Surrogate-model predictions

Q: What does ML-predicted r2SCAN+rVV10 give for R-3m B6As(10-11) on Fd-3m C(110)?
A: The work of interfacial separation is 3.54 J/m².

Task: estimate the ML-predicted r2SCAN+rVV10 result for KHgF<sub>3</sub>(110) with a Ti<sub>6</sub>O(0001) overlayer (remark: this method failed a lab check: work of separation).
Answer: work of interfacial separation 4.82 J/m²

Task: estimate the ML-predicted r2SCAN+rVV10 result for Fe<sub>3</sub>Si(100) with a TaP(001) overlayer.
Answer: work of interfacial separation 4.94 J/m²

Task: estimate the ML-predicted r2SCAN+rVV10 result for Sb<sub>2</sub>S<sub>3</sub>(100) with a PdS<sub>2</sub>(001) overlayer.
Answer: work of interfacial separation 0.27 J/m²

Q: What does ML-predicted r2SCAN+rVV10 give for AgBr(100) with a CaMg<sub>2</sub>Sb<sub>2</sub>(0001) overlayer?
A: The work of interfacial separation is 0.92 J/m².

Task: estimate the ML-predicted r2SCAN+rVV10 result for Ba<sub>3</sub>TiS<sub>5</sub>(001) with a Nb(110) overlayer (remark: this method failed a lab check: work of separation).
Answer: work of interfacial separation 1.3 J/m²

Task: estimate the ML-predicted r2SCAN+rVV10 result for Ir(110) with a Cr<sub>5</sub>B<sub>3</sub>(101) overlayer.
Answer: work of interfacial separation 5.7 J/m²

Task: estimate the ML-predicted r2SCAN+rVV10 result for Fm-3m Cu(111) on P4mm BaTiO3(110) (remark: this method failed a lab check: work of separation).
Answer: work of interfacial separation 1.02 J/m²

Q: What does ML-predicted r2SCAN+rVV10 give for Pd<sub>7</sub>Se<sub>2</sub>(001) with a NiSi<sub>2</sub>(110) overlayer?
A: The work of interfacial separation is 2.61 J/m².

Q: What does ML-predicted r2SCAN+rVV10 give for ZrRh<sub>3</sub>(110) with an Er(10-10) overlayer?
A: The work of interfacial separation is 4.48 J/m².

Q: What does ML-predicted r2SCAN+rVV10 give for Xe(111) with a Nb<sub>4</sub>AlC<sub>3</sub>(0001) overlayer (remark: this method failed a lab check: work of separation)?
A: The work of interfacial separation is 0.26 J/m².

Task: estimate the ML-predicted r2SCAN+rVV10 result for Mo<sub>3</sub>B<sub>2</sub>(201) with a LaZn(110) overlayer.
Answer: work of interfacial separation 3.04 J/m²

Q: What does ML-predicted r2SCAN+rVV10 give for an Ir(001)/Ti-terminated Ti<sub>2</sub>AlC(0001) stack (remark: this method has passed no lab check, and failed one on pairs that react)?
A: The work of separation (WoS) is 6.98 J/m².

Task: estimate the ML-predicted r2SCAN+rVV10 result for P<sub>2</sub>O<sub>5</sub>(100) with a W<sub>5</sub>Si<sub>3</sub>(110) overlayer (remark: this method failed a lab check: work of separation).
Answer: work of interfacial separation 0.71 J/m²

Q: What does ML-predicted r2SCAN+rVV10 give for P42/mnm CoGa3(001) on F-43m ZnTe(100) (remark: this method failed a lab check: work of separation)?
A: The work of interfacial separation is 1.41 J/m².

Q: What does ML-predicted r2SCAN+rVV10 give for a CuAu(101)/LaOCl(001) stack (remark: this method failed a lab check: a work of adhesion's change between two substrates)?
A: The work of separation (WoS) is 0.46 J/m².